Estimates for ideal, clean interfaces

crystal	method	remark	ideal work of separation [J m-2]
Ni3C(10-14)/ScSi(010) junction	ML-r²SCAN+rVV10	-	3.98
NiSi(001)/RbTbSe2(10-11) junction	ML-r²SCAN+rVV10	this method failed a lab check: work of separation	0.74